Wherever a method is named below, the value is a machine-learned estimate of what it would give, not a calculation or measurement. Some random noise has been added.

Next is a film of Ce(001) on Ta2C(01-11) (anti-CdI2 structure) with 4.8 atoms of Mn per square nanometre at the interface (remark: not checked against measurements), where estimated r2SCAN puts the relaxed separation work at about 3.4 J/m².
The estimated r2SCAN+rVV10 result for the work of separation after relaxation of Ir(111) bonded to Si3N4(0001) (α-silicon nitride structure) with 9.6 atoms/nm² of C in between (remark: this method failed its lab check) is 2.1 J/m2.
Estimated film-substrate work of separation (including relaxation, with the impurity remaining on the surface where it is more stable) for W(110) on B-type pentoxide-type Nb2O5(110) with O at a coverage of 0.15 ML between them (remark: not checked against measurements) (estimated r2SCAN): 1.26 J/m2.
For TiAl(101) in contact with orthorhombic perovskite-type CaZrO3(001) across an interface containing an amount of B equivalent to 0.86 ML (remark: this method failed a lab check: a work of adhesion's change between two substrates), we find the estimated r2SCAN+rVV10 interfacial work of separation (both surfaces relaxed, impurity retained by the one that binds it more strongly) to be 2.05 J/m².
Here the relaxed separation energy per unit area for the Ir(111)-on-RuO2(110) (rutile structure) interface carrying 2.6 F atoms per square nanometre (remark: this method has passed no lab check, and failed one on pairs that react) is given by estimated r2SCAN+rVV10 as 1.6 J/m2.
Based on estimated r2SCAN+rVV10, the work of separation (relaxed separated slabs minus the joined interface, per unit area, with the impurity on its preferred side) for a film of Rh(111) on β-NaFeO2-type LiGaO2(010) with a sheet density of 7.5e14 Cl atoms per cm² at the interface (remark: this method failed a lab check: a work of adhesion's change between two substrates) is estimated at about 0.6 J/m².
For a system consisting of CuZn(110) on A-type sesquioxide-type La2O3(0001) with 0.19 ML of Cr where the two meet (remark: not checked against measurements), the estimated r2SCAN relaxed film-substrate work of separation is 1.0 J/m².
The estimated r2SCAN prediction for the relaxed work of adhesion of the Ag(111)/rock salt-type TiN(110) junction incorporating N at a dose of 9.2e14 cm^-2 (remark: not checked against measurements) is about 1.9 J/m2.
For a film of Pt(111) on tetragonal zirconia-type ZrO2(001) with S at an areal density of 10.3 nm^-2 at the interface (remark: not checked against measurements), the relaxed work of separation (cost per unit area of detaching the film, with the impurity on the more favourable face) expected from estimated r2SCAN is about 0.15 J/m2.
What does estimated r2SCAN give for the impurity-modified work of separation of an interface holding 8.1 atoms/nm² of N between CuZn(110) and molybdenum disilicide-type WSi2(001) (remark: not checked against measurements)? 1.4 J/m².
Question: For an overlayer of Zn(0001) on β-YF3-type YF3(010) with S at a coverage of 0.20 ML at the buried interface (remark: this method failed a lab check: a work of adhesion's change between two substrates), what is the relaxed work of adhesion in estimated r2SCAN+rVV10? Answer: 0.4 J/m².
The impurity-modified work of separation obtained with estimated r2SCAN+rVV10 for TaN-ended ε-Fe2N-type Ta2N(10-11) coated with Au(001), with Cl at 3.5 atoms per nm² at the boundary (remark: this method has passed no lab check, and failed one on pairs that react) is 1.07 J/m2.
